Estimates, from a fitted model

# ML-estimated fundamental gap [eV]
GaN0.4P0.6 = 1.9
Sn0.997S0.9I0.1 [Pnma] = 1.2
Ga0.97Fe1.03O3 = 2.3
CdO0.08S0.92 = 2.3
Bi0.75Sb0.25SeI = 1.4
Ba2V2Se3O15 = 2.8
CsMgTaGa2Te7 = 1.0
Zn0.4Cd3.6Sb2I3 = 1.8
Zn2ZrO4 = 4.3
Ba2As1.36Sb0.64S5 [P21] = 1.9
K0.4Pd2Se3Tl0.6 = 0.8
Cs5GaGeP4 = 1.3
NdTlV2Se7 [C2] = 0.79
Cu0.501Ag0.5Ga4.386Se8.613 = 1.6
YTmS3 = 2.4
MnAl2Zn3Se7 = 3.0
ZnLi2HfS4 = 2.7
SnH5CI2.22Br0.78N2 = 1.8
LuSc(GaO3)2 = 4.8
Ba2Zn0.2B2S4.68O0.52 = 3.5
Ba1.87Sr0.13SnO4 = 4.0
CuHgOBr = 2.1
Tl0.5Rb0.5TmSe2 [R-3m, No. 166] = 2.0
Cl2MoO4 = 2.5
Ba3AsN = 1.1
BaScAgS3 = 2.2
K2Sn2Sr3S8 = 2.8
Ge2Bi2Se5 = 0.63
Cs3Zn2Mo5As3O26 = 3.4
Sr3La2Fe8O18 = 2.1
Cu2ZnGe0.69Si0.31S4 = 2.3
CrAsS4 = 1.2